- Sr-Ni-In compound SrNiIn6 (space group P4/mmm): ML-r2SCAN meta-GGA lowest plasmon 11.6 eV
- La-Ag-Ga compound LaAg6Ga2 (space group P4/mmm): ML-r2SCAN meta-GGA lowest plasmon 9.8 eV